These calculated values have been blurred a little, so none is exact.

[approximate HSE06+SOC] The electron barrier from InP into AlAs for an InP/AlAs heterostructure on a (001) In$_{0.8125}$Al$_{0.1875}$P substrate is about 0.28 eV.
This section concerns a β-In$_{0.25}$Ga$_{1.75}$O$_3$/β-Al$_{0.25}$In$_{0.5}$Ga$_{1.25}$O$_3$ heterostructure on a ($\bar{2}$01) β-Al$_{0.25}$In$_{0.5}$Ga$_{1.25}$O$_3$ substrate, whose electron barrier from β-In$_{0.25}$Ga$_{1.75}$O$_3$ into β-Al$_{0.25}$In$_{0.5}$Ga$_{1.25}$O$_3$ in approximate dielectric-dependent hybrid+SOC is about 0.37 eV.
The short answer is that the approximate HSE06+SOC electron barrier from CdS$_{0.5625}$Te$_{0.4375}$ into Al$_{0.375}$Ga$_{0.625}$Sb for CdS0.5625Te0.4375/Al0.375Ga0.625Sb on GaSb(110) (remark: this method failed a lab check: barrier for electrons) is 0.82 eV.
If approximate HSE06+SOC is used for AlAs0.4375Sb0.5625/Zn0.625Cd0.125Mg0.25S0.3125Te0.6875 on InAs(110) (remark: this method failed a lab check: barrier for electrons), the resulting electron barrier from AlAs$_{0.4375}$Sb$_{0.5625}$ into Zn$_{0.625}$Cd$_{0.125}$Mg$_{0.25}$S$_{0.3125}$Te$_{0.6875}$ is about -0.55 eV.
We report the approximate dielectric-dependent hybrid+SOC electron barrier from LaAl$_{0.75}$Lu$_{0.25}$O$_3$ into KNbO$_3$ for a LaAl$_{0.75}$Lu$_{0.25}$O$_3$/KNbO$_3$ heterostructure on a (001) SrTiO$_3$ substrate (remark: this method failed a lab check: barrier for electrons) as -3.29 eV.
